Machine-learning estimates, not calculations

Q: What does ML-r²SCAN+rVV10 give for Mo<sub>2</sub>N (001) on top of PbF<sub>2</sub> (111) (remark: this method failed a lab check: work of separation)?
A: The work of separation is 1.1 J/m².

Task: estimate the ML-r²SCAN+rVV10 result for AlF<sub>3</sub> (10−10) with a Sn (100) overlayer (remark: this method failed a lab check: a work of adhesion's change between two substrates).
Answer: work of separation 0.2 J/m²

Q: What does ML-r²SCAN+rVV10 give for CoSi<sub>2</sub> (110) on top of CaCO<sub>3</sub> (21-34) (remark: this method failed a lab check: work of separation)?
A: The work of separation is 0.8 J/m².

Task: estimate the ML-r²SCAN+rVV10 result for P4/nmm CuMnAs(001) on F-43m CdS(100) (remark: this method failed a lab check: work of separation).
Answer: work of separation 1.8 J/m²

Task: estimate the ML-r²SCAN+rVV10 result for B-terminated Ta<sub>2</sub>B (001) with an Al (001) overlayer (remark: this method has passed no lab check, and failed one on pairs that react).
Answer: work of separation 3.4 J/m²

Task: estimate the ML-r²SCAN+rVV10 result for Ta-terminated Ta<sub>2</sub>N (0001) with a Cu (001) overlayer (remark: this method has passed no lab check, and failed one on pairs that react).
Answer: work of separation 4.4 J/m²

Task: estimate the ML-r²SCAN+rVV10 result for Fm-3m YP(100) on P4/nmm NdOCl(001) (remark: this method failed a lab check: work of separation).
Answer: work of separation 0.8 J/m²

Task: estimate the ML-r²SCAN+rVV10 result for MoSe<sub>2</sub> (0001) on top of TlInS<sub>2</sub> (0001).
Answer: work of separation 0.2 J/m²

Task: estimate the ML-r²SCAN+rVV10 result for Ti<sub>2</sub>AlN (10-10) on top of Ti (10-10).
Answer: work of separation 3.1 J/m²

Task: estimate the ML-r²SCAN+rVV10 result for ThRh<sub>3</sub> (111) on top of FePt (001).
Answer: work of separation 4.1 J/m²

Task: estimate the ML-r²SCAN+rVV10 result for Pt<sub>2</sub>Ge<sub>3</sub> (100) on top of PtSb (10-10).
Answer: work of separation 1.6 J/m²

Task: estimate the ML-r²SCAN+rVV10 result for GaSb (110) on top of LaLuO<sub>3</sub> (001).
Answer: work of separation 1.3 J/m²

Task: estimate the ML-r²SCAN+rVV10 result for TmAu (100) on top of Ba<sub>2</sub>PbO<sub>4</sub> (110) (remark: this method failed a lab check: work of separation).
Answer: work of separation 3.3 J/m²

Q: What does ML-r²SCAN+rVV10 give for Fm-3m Cu(100) on R-3m NaInS2(10-14) (remark: this method failed a lab check: work of separation)?
A: The work of separation is 1.2 J/m².

Q: What does ML-r²SCAN+rVV10 give for I4/mcm Ta2B(001) on F-43m CdS(110) (remark: this method failed a lab check: work of separation)?
A: The work of separation is 2.4 J/m².

Q: What does ML-r²SCAN+rVV10 give for Y<sub>5</sub>Ge<sub>3</sub> (10-10) on top of LaMg<sub>2</sub> (110)?
A: The work of separation is 2.3 J/m².